ML-r2SCAN+rVV10 gives a titanium aluminide (101) coating on ditungsten carbide (101) (remark: this method failed a lab check) an equilibrium wetting angle θ_eq of 9 °.
ML-r2SCAN+rVV10 predicts that a silver(001) coating on titanium carbide (110) (remark: this method failed a lab check) has an equilibrium wetting angle θ_eq of 32 °.
ML-r2SCAN+rVV10 predicts that a hafnium(0001) coating on molybdenum dioxide (−101) (remark: this method failed a lab check) has an equilibrium wetting angle θ_eq of 16 °.
ML-r2SCAN+rVV10 predicts that a lead(111) coating on molybdenum dioxide (100) (remark: this method failed a lab check) has an equilibrium wetting angle θ_eq of 56 °.
ML-r2SCAN+rVV10 gives a cadmium(0001) coating on α-silicon nitride-structured silicon nitride (10−10) (remark: this method failed a lab check) an equilibrium wetting angle θ_eq of 1 °.
ML-r2SCAN+rVV10 predicts that a silver(001) coating on tantalum disilicide (10−11) (remark: this method failed a lab check) has an equilibrium wetting angle θ_eq of 41 °.
ML-r2SCAN+rVV10 gives Sn(100) on LaOBr(001) (matlockite structure) (remark: this method failed a lab check) an equilibrium wetting angle θ_eq of 123 °.
ML-r2SCAN+rVV10 gives a potassium(110) coating on calcium oxide (001) (remark: this method failed a lab check) an equilibrium wetting angle θ_eq of 59 °.
ML-r2SCAN+rVV10 gives Pb(111) on SrVO3(110) (cubic perovskite structure) (remark: this method failed a lab check) an equilibrium wetting angle θ_eq of 84 °.
ML-r2SCAN+rVV10 gives an AgMg(110) coating on vanadium nitride (110) (remark: this method failed a lab check) an equilibrium wetting angle θ_eq of 5 °.
ML-r2SCAN+rVV10 gives a rhodium(111) coating on Al2SiO5(001) (remark: this method failed a lab check) an equilibrium wetting angle θ_eq of 126 °.
ML-r2SCAN+rVV10 gives Bi(0001) on WC-ended W2C(110) (ζ-Fe2N structure) (remark: this method failed a lab check) an equilibrium wetting angle θ_eq of 0 °.
ML-r2SCAN+rVV10 gives a gold(001) coating on lithium oxide (110) (remark: this method failed a lab check) an equilibrium wetting angle θ_eq of 107 °.
ML-r2SCAN+rVV10 predicts that an indium(101) coating on tantalum monoboride (111) (remark: this method failed a lab check) has an equilibrium wetting angle θ_eq of 0 °.
ML-r2SCAN+rVV10 gives a platinum(001) coating on hafnium carbide (001) (remark: this method failed a lab check) an equilibrium wetting angle θ_eq of 63 °.
ML-r2SCAN+rVV10 gives Ce(111) on B-ended TiB2(0001) (aluminium diboride structure) (remark: this method failed a lab check) an equilibrium wetting angle θ_eq of 1 °.